Estimates from a network trained on simulations for possibly hypothetical materials (not first-principles results)

With ML-r2SCAN, we obtain for Zn and Sn on each other's sites in LaAl2Zn4Sn4 [I-42m] (charge: 0) a defect formation energy E_form of a closely spaced antisite pair of 0.29 eV.

Calculations on the Ge–Ga antisite pair in MgGa2GeO6 [No. 146] (charge: 0) with ML-r2SCAN yield a defect formation energy E_form of a closely spaced antisite pair of 0.50 eV.